Estimates, from a fitted model

For each compound: ML-estimated energy gap [electron volts]; ML-estimated atomic volume [Å³ per atom]; ML-estimated linear coefficient of thermal expansion [10⁻⁶/K]; ML-estimated bulk modulus B [GPa]
AgVRb2Te4 0.9, 36.0, 28.0, 15
V3Bi(BaO4)3 2.7, 16.16, 10.3, 62
NdPSeZn 1.5, 23.0, 11.5, 70
mercury(I) hydride (HgH) 2.4, 16.08, 35.2, 21
Li1.97P0.4Se1.03 (space group Fm-3m) 2.5, 18.54, 24.4, 31
CdLuCsO3 3.6, 17.08, 12.6, 80
Al5PrLi2H20 4.5, 11.06, 17.3, 25
CsTb9Zn4Te18 1.1, 32.6, 13.7, 33
GeO0.96Sn0.04 2.4, 16.13, 13.3, 41
H2Ta4O11 (space group R-3c) 4.0, 10.75, 6.1, 150
Lu2Na0.291K0.009O2.92 5.7, 13.61, 9.4, 140
K3Y3Si7S20 3.4, 23.9, 14.9, 27
SbMg2N3 2.8, 13.39, 5.6, 120
Fe7Na3O12 (space group P-1) 1.7, 11.17, 12.6, 120
Li2Nb3.8Ta0.2Se4O19 3.6, 13.47, 14.8, 49
HgSc2Se4 1.0, 24.9, 9.3, 69
PrBS0.8O2.2 (space group Pnma) 3.9, 15.71, 11.2, 78
Bi3Ce2Ca2 (space group I-43d) 0.10, 32.1, 16.1, 50
Sb0.8V0.2O2 (space group C2/c) 2.7, 12.82, 9.7, 76
CuGeTe3 0.43, 28.3, 12.0, 34
ZnTa2Zr2S10 1.2, 21.5, 11.1, 46
Y3SbS6 1.9, 23.5, 12.1, 56
Si1.8C0.2N2Te 3.2, 18.62, 9.3, 46
SrGa2Se6Sn 2.0, 26.9, 11.4, 35
Ti9Na8B4O28 3.5, 11.46, 11.2, 100
Mn2Te2Cl2O5 3.4, 17.43, 14.7, 41
EuPrS4 1.6, 22.2, 13.0, 71
Li2SeI6 1.4, 34.2, 38.8, 15
NaTiPO5 3.5, 11.71, 9.9, 90
NdO6NbSr2 3.9, 14.60, 8.8, 130
FeLaTeO 1.2, 20.8, 12.9, 63
CuSr6P6H2O23 3.5, 13.15, 10.6, 71